{"formula": "monolayer SnS on TiN(100)", "xc": "ML-r²SCAN+rVV10", "ideal work of separation (unrelaxed) [J m⁻²]": 0.74}
{"formula": "monolayer GaS on Pt(100)", "xc": "ML-r²SCAN+rVV10", "ideal work of separation (unrelaxed) [J m⁻²]": 1.28}
{"formula": "1L-antimonene supported on Tl (0001)", "xc": "ML-r²SCAN+rVV10", "ideal work of separation (unrelaxed) [J m⁻²]": 0.49}
{"formula": "1L-BiOI supported on NbSe2", "xc": "ML-r²SCAN+rVV10", "ideal work of separation (unrelaxed) [J m⁻²]": 0.24}